Compound  Functional  Remark  Result
junction between Al₀.₂₅Ga₀.₇₅As and In₀.₄₃₇₅Al₀.₅₆₂₅As₀.₄₃₇₅P₀.₅₆₂₅ grown on InP(110)  ML-HSE06+SOC  this method failed a lab check  hole barrier from the first layer into the second 0.43 eV
BeSe(110) [F4̄3m]/P(010) [Cmce] interface  ML-r2SCAN+rVV10  this method failed a lab check  work of separation 0.25 J/m²
amorphous Si43B35Zr22 oxynitride with 47% N  ML-r2SCAN+rVV10  a learned potential made the glass  density 3.21 g/cm³
Mo₃Ga in contact with Cd₂SeTe(110)  ML-r2SCAN with HSE06 band edges  this method failed a lab check  electron barrier -0.21 eV